| Formula | Symmetry | Theory | Shear modulus [GPa] |
|---|---|---|---|
| strontium bismuth antimonide (SrBiSb) | Cmmm, No. 65 | ML-r2SCAN+rVV10 | 21.2 |
| magnesium cadmium selenide (Mg₂CdSe₃) | P3̄m1, No. 164 | ML-r2SCAN+rVV10 | 39.7 |
| La₂Al₄SbSi₃ | P4̄m2, No. 115 | ML-r2SCAN meta-GGA | 21.9 |
| cesium calcium chloride (CsCa₂Cl₅) | I4/mcm, No. 140 | ML-r2SCAN+rVV10 | 14.9 |